At the ML-r²SCAN level, TlSn2SbO8 (space group Cmmm, orthorhombic) shows a static dielectric constant ε0 of 13.1.